Every entry in this file is a machine-learned estimate of what the listed functional would return, not a calculated or measured result. Some random noise has been added.

The entry for a single Ru atom replacing Ge in the first coordination shell of Ba at a site normally held by Ge in SiGe (F-43m) records the ML-predicted HSE06 pair binding energy (energy of the isolated neutral defects minus that of the neutral pair) as 0.9 eV.
We report the ML-predicted HSE06 pair binding energy for the Pt_In substitutional defect and Ga on the In sublattice side by side in bixbyite In2O3 (remark: all defects neutral) as about -0.3 eV.
For the association energy (energy released on pairing, with all species neutral) for a single S interstitial directly beside Na substituting for Si in SiGe, ordered as zinc blende (the real alloy is random), the ML-predicted HSE06 value is 2.55 eV.
Applied to an overlayer of NiAl(110) on ZrC(001) (rock salt structure) with 8.3e14 atoms/cm² of Cl at the buried interface (remark: this method has passed no lab check, and failed one on pairs that react), ML-predicted r2SCAN+rVV10 gives the separation energy per unit area (after relaxation, impurity kept on the side that minimizes the energy) as 0.68 J/m2.
Result for CuPd(110) on spinel-type ZnGa2O4(001) with 4.3 atoms of Ti per square nanometre trapped beneath the film (remark: not checked against measurements), ML-predicted r2SCAN level, relaxed work of adhesion: 2.7 J/m2.
The table lists the ML-predicted r2SCAN+rVV10 work of adhesion (energy per area to part the interface into relaxed surfaces, leaving the impurity where the energy is lower) for the Ag(111)/LaInO3(010) (orthorhombic perovskite structure) interface after the addition of 4.9e14 atoms/cm² of C (remark: this method failed a lab check: a work of adhesion's change between two substrates) as 0.3 J/m2.
